compound	space group	theory	remark	result
In₅Rh₄	I4/mmm	ML-r2SCAN	-	elastic constant C12 91 GPa
hexagonal NaO (10-10) covered by fluorite-type NiSi₂ (111), fit 2	-	ML-r2SCAN+rVV10 with HSE06 band edges	this method failed a lab check	p-SBH 2.75 eV
Li8Ag4SbAs3S16	Pnma	ML-r2SCAN+rVV10 shifted to the HSE06 gap	-	lowest photon energy with direct absorption coefficient α_dir ≥ 10 μm⁻¹ 3.04 eV
La₅Sc₅Ag₂Te₄S₄	P312	ML-r2SCAN	-	lightness in the CIE L*a*b* color space 62.6